Rough figures, taken from calculations and perturbed at random

{"compound": "corundum (Al2O3)", "system": "silicon dopant on an aluminum site neighboring an yttrium dopant on an aluminum site", "method": "approximate hybrid DFT (HSE06)", "remark": "Si_Al–Y_Al(-3) may not be converged; some electrons of Si_Al–Y_Al(-3) may be the host's own; some electrons of Si_Al(-3) may be the host's own", "pairing energy (Si_Al′′′ + Y_Al× ⇌ (Si_Al-Y_Al)′′′, positive if bound) [eV]": 1.46}
{"compound": "β-Ga2O3", "system": "iron dopant on a gallium site neighboring a sulfur dopant on an oxygen site", "method": "approximate hybrid DFT (HSE06)", "remark": "Fe_Ga–S_O(+5) may not be converged; Fe_Ga–S_O(+4) may not be converged; the host may rearrange around Fe_Ga–S_O(+5)", "(+5/+4) CTL above the VBM [eV]": 0.38}
{"compound": "m-HfO2", "system": "silicon dopant on a hafnium site neighboring a zirconium dopant on a hafnium site", "method": "approximate hybrid DFT (HSE06)", "pairing energy (Si_Hf• + Zr_Hf× ⇌ (Si_Hf-Zr_Hf)•, positive if bound) [eV]": -0.03}
{"compound": "wurtzite GaN", "space_group": "P63mc, No. 186", "system": "beryllium dopant on a gallium site neighboring a lithium dopant on a gallium site", "method": "approximate hybrid DFT (HSE06)", "pairing energy (Be_Ga′ + Li_Ga′′ ⇌ (Be_Ga-Li_Ga)′′′, positive if bound) [eV]": -0.69}